CsPd3O2 (P-3m1, #164) | ML-r²SCAN+U | formation enthalpy -0.60 eV per atom